Surrogate-model predictions

According to ML-HSE, a nearest-neighbor Ti_Si–Feᵢ pair in 4H-SiC has an Eb (positive = bound) for p-type limit, EF = Ev of 0.63 eV.
According to surrogate HSE, a nearest-neighbor Si_La–Sn_La pair in rhombohedral LaAlO₃ in R-3c, no. 167 has an Eb (positive = bound) for (Si_La-Sn_La)²⁺ from Si_La¹⁺ + Sn_La¹⁺ of 0.4 eV.
At the estimated HSE level, a nearest-neighbor Re_Ga–Va_Ga pair in zinc-blende GaAs shows an Eb (positive = bound) for (Re_Ga-Va_Ga)²⁻ from Re_Ga⁰ + Va_Ga²⁻ of 0.84 eV.
According to surrogate HSE, a nearest-neighbor Cl_O–Na_Zr pair in monoclinic ZrO₂ in P2₁/c, no. 14 has an Eb (positive = bound) for (Cl_O-Na_Zr)²⁻ from Cl_O¹⁺ + Na_Zr³⁻ of 1.6 eV.
At the ML-HSE level, a nearest-neighbor S_Ge–Va_Ge pair in zinc-blende Si₀.₅Ge₀.₅ (an ordered alloy) shows an Eb (positive = bound) for (S_Ge-Va_Ge)¹⁻ from S_Ge⁰ + Va_Ge¹⁻ of 1.81 eV.
According to estimated HSE, a nearest-neighbor Te_As–Cuᵢ pair in CuAu-I ordered In₀.₅Ga₀.₅As (an ordered alloy) has an Eb (positive = bound) for n-type limit, EF = Ec of -0.31 eV.
According to estimated HSE, C on N's site next to interstitial Mn in wurtzite GaN in P63mc has an Eb (positive = bound) for (C_N-Mnᵢ)¹⁺ from C_N¹⁻ + Mnᵢ²⁺ of 1.77 eV.
At the ML-estimated HSE level, a nearest-neighbor C_O–Fᵢ pair in corundum (Al₂O₃) shows an Eb (positive = bound) for (C_O-Fᵢ)⁵⁺ from C_O⁴⁺ + Fᵢ¹⁺ of 4.03 eV.
According to ML-predicted HSE, a nearest-neighbor Cl_Ge–Ru_Ge pair in Ge-I has an Eb (positive = bound) for p-type limit, EF = Ev of 0.32 eV.
According to ML-HSE, a nearest-neighbor Coᵢ–Niᵢ pair in Si-I has an Eb (positive = bound) for n-type limit, EF = Ec of 0.18 eV.
According to estimated HSE, a nearest-neighbor Sn_Si–Va_O pair in HfSiO₄ in I4₁/amd, no. 141 has an Eb (positive = bound) for neutral pair from neutral constituents of 2.03 eV.
According to surrogate HSE, a nearest-neighbor Ta_Hf–Cuᵢ pair in polar orthorhombic HfO₂ in Pca2₁, no. 29 has an Eb (positive = bound) for (Ta_Hf-Cuᵢ)¹⁺ from Ta_Hf⁰ + Cuᵢ¹⁺ of 0.42 eV.